A fitted model's guesses for known or invented materials (not simulated directly):

## P63mc GaN(10-10) on P4/mmm K2PtCl4(001)
ML-r2SCAN+rVV10 results
shortest distance across the interface: 2.51 Å

## GaP(111)B (F-43m)/Ge2Sb2Te5(0001) (P-3m1) interface
ML-r2SCAN+rVV10 results
shortest distance across the interface: 2.69 Å